All results below come from a machine-learned surrogate that estimates what the named method would give; none is a calculation or measurement. Some random noise has been added.

According to estimated r2SCAN, the bulk-to-interface segregation energy for a substitutional Sn atom sitting between the W film and the SiGe(110) surface (remark: an idealized interface) equals 0.1 eV.
In the estimated r2SCAN description of an interface between HfOs and Si(110) containing a single Sc interstitial (remark: an idealized interface), the dopant segregation energy (positive if the dopant prefers the semiconductor interior to every interface site) is -2.3 eV.
Our estimated HSE06 estimate of the neutral-state binding energy for the first-neighbour pair formed by a single N interstitial and a single W atom replacing Zn in zinc-blende ZnS is about 4.9 eV.
Within the estimated r2SCAN approximation, the work of separation for Mg(0001)/W-ended WC(0001) (tungsten carbide structure) with S at an areal density of 4.6 nm^-2 between film and substrate (remark: not checked against measurements) takes the value about 1.27 J/m2.
According to estimated HSE06, the binding energy (drop in energy from two distant neutral defects to one neutral pair) for a single Br atom replacing O as a nearest neighbour of a single C interstitial in α-Al2O3 equals 3.2 eV.
With the estimated r2SCAN functional, the interfacial segregation energy (energy at the preferred interface site, taking the semiconductor interior as zero) for Ga occupying one Si site placed at the Nb3Sn (relaxed from COD 1523423)-on-Si(001) interface (remark: an idealized interface) works out to -1.38 eV.
Method: estimated r2SCAN; property: segregation energy (negative when the best interface site is more stable than a site inside the semiconductor); structure: the Pd interstitial at the junction of Nb and Ge(111) (remark: an idealized interface); value: about -2.48 eV.
Going by estimated HSE06, the binding energy (cost of moving the two defects far apart, all species neutral) for the first-neighbour pair formed by the V_Al defect and the As monovacancy in zinc-blende AlAs should be 3.00 eV.
As for an interface between YIn3 and Si(110) containing Ta at an interstitial site (remark: an idealized interface), the interface segregation energy with estimated r2SCAN comes out at -1.52 eV.
With estimated r2SCAN, the relaxed interfacial work of separation for a layer of W(110) on a substrate of LaOBr(001) (matlockite structure) with 1.0e15 Cl atoms per square centimetre sandwiched between them (remark: not checked against measurements) is 0.1 J/m2.
Result for MgF2(101) (rutile structure) coated with Be(0001), with H impurities at 4.9e14 cm⁻² at the boundary (remark: not checked against measurements), estimated r2SCAN level, impurity-modified work of separation: about 0.1 J/m2.
Method: estimated HSE06; property: pair dissociation energy (energy needed to split the neutral pair into isolated neutral defects); structure: Ni at an interstitial site and an empty Be lattice site side by side in wurtzite BeO; value: 10.9 eV.
As for the NbPd3/Ge(001) heterointerface hosting the Se-on-Ge substitution (remark: an idealized interface), the interface segregation energy (referenced to the dopant inside the semiconductor, negative if the best interface site attracts it) with estimated r2SCAN comes out at -2.0 eV.
Q: What is the estimated HSE06 defect binding energy (pair and separate parts all uncharged, positive means bound) for silicon containing the Cr interstitial and Te substituting for Si as nearest neighbours? A: about 0.3 eV.
Density functional theory with estimated r2SCAN+rVV10 puts the work of separation (relaxed separated slabs minus the joined interface, per unit area, with the impurity on its preferred side) for the Ag(111)-on-baddeleyite-type HfO2(001) interface carrying B at 4.4 atoms per nm² (remark: this method failed a lab check: a work of adhesion's change between two substrates) at 0.82 J/m2.
The predicted work of separation (relaxed separated slabs minus the joined interface, per unit area, with the impurity on its preferred side) for Zn(0001) in contact with antifluorite-type Li2O(110) across an interface containing N at a coverage of 0.20 ML (remark: not checked against measurements), using estimated r2SCAN, is 1.12 J/m2.
Going by estimated HSE06, the defect binding energy (pair and separate parts all uncharged, positive means bound) for a defect pair in CeO2 (Fm-3m) with the Nb-on-Ce substitution next to substitutional Hf on the Ce site should be about 0.9 eV.
Within the estimated r2SCAN approximation, the best-site segregation energy (interface minus semiconductor interior) for the Na interstitial at the junction of Pb (fcc) and Si(001) (remark: an idealized interface) takes the value about -2.5 eV.
